Estimated by a model fitted to DFT

Co2Si (001) (Pnma)/ThGe (100) (Fm-3m) junction
functional: estimated r²SCAN+rVV10
ideal work of separation (W_sep): 2.8 J/m2

PtO2 (100) (Pnnm)/RbAu (110) (Pm-3m) junction
functional: estimated r²SCAN+rVV10
ideal work of separation (W_sep): 1.4 J/m2

Fm-3m Co2MnGe(110) on R-3m KLaTe2(10-14)
functional: estimated r²SCAN+rVV10
remark: this method failed a lab check: work of separation
ideal work of separation (W_sep): 1.2 J/m2

LaLuO3 (100) (Pnma)/SrBi2O4 (100) (C2/m) junction
functional: estimated r²SCAN+rVV10
ideal work of separation (W_sep): 0.8 J/m2